* In0.5Ga0.5P/In0.5Al0.3125Ga0.1875P on GaAs(001): ML-HSE06 + SOC (remark: this method failed a lab check) E$_{c}$(In$_{0.5}$Al$_{0.3125}$Ga$_{0.1875}$P) - E$_{c}$(In$_{0.5}$Ga$_{0.5}$P) 0.1 eV
* Ba2Ge [Pnma], Sb on Ge's site: ML-DFT-HSE06 (remark: further charges may be stable) trap level E$_{t}$ − E$_{v}$ (1+/0) 0.3 eV
* face-centered cubic aluminium, isolated Sr solute atom: ML-DFT-r2SCAN solution energy E$_{sol}$ (elemental solute reference) 1.7 eV
* trigonal Au$_{5}$Si$_{4}$C$_{4}$N$_{5}$ [P3m1]: ML-r2SCAN+rVV10 bulk elastic modulus 173 GPa
* MgZnGa2AlAs3Se2 [R3m]: ML-DFT-HSE06 estimated band gap 1.6 eV
* hexagonal WMoSe$_{2}$S$_{2}$ [P$\bar{6}$m2], lithium interstitial (Li$_\text{i}$): ML-r2SCAN+rVV10 with HSE06 band edges (remark: further charges may be stable) trap level E$_{t}$ − E$_{v}$ (1+/0) 1.2 eV
* cubic TeAs$_{2}$O$_{7}$ [Pa$\bar{3}$]: ML-DFT-r2SCAN total (electronic + ionic) dielectric constant 12
* face-centered cubic platinum, isolated La solute atom: ML-DFT-r2SCAN solution energy E$_{sol}$ (elemental solute reference) -2.5 eV
* triclinic CuO$_{2}$F·H$_{2}$O [P1]: ML-r2SCAN+D4 estimated band gap 0.6 eV
* trigonal Cs$_{4}$Rb$_{3}$Cd$_{3}$HgBr$_{12}$F$_{3}$ [P3$_{2}$]: ML-DFT-r2SCAN high-frequency dielectric constant ε$_{∞}$ (r2SCAN) 3.0
* rhombohedral Zr$_{6}$Sr$_{7}$ [R$\bar{3}$m], (0001) surface plane: ML-RPBE CO adsorption energy (RPBE) -1.4 eV
* orthorhombic CaTbUFe$_{3}$Si$_{5}$ [Pmmn]: ML-DFT-r2SCAN (remark: 4f levels left out) estimated band gap 0.0 eV
* Li$_{3}$PO$_{4}$(110) (lithiophosphate structure)/CuPd(110) interface: ML-r2SCAN+rVV10 (remark: this method failed a lab check) work of interfacial separation per unit area 0.6 J/m²
* cubic niobium(II) oxide [Pm$\bar{3}$m]: ML-DFT-r2SCAN electron-phonon resistivity at 300 K 20 μΩ-cm
* Ni3Te4 [P4/nbm], (111) surface: ML-RPBE RPBE adsorption energy of H 0.2 eV
* monoclinic ZnAuGaS$_{3}$ [Cm]: ML-DFT-r2SCAN high-frequency dielectric constant ε$_{∞}$ (r2SCAN) 7.1